Surrogate-model predictions

Within ML-predicted HSE06, a magnesium–arsenic defect pair (MgHf–AsO) in monoclinic hafnium oxide in P21/c is found to have a binding energy (positive if they attract) (Fermi level at the host's own trapped hole's level) of 1.78 eV.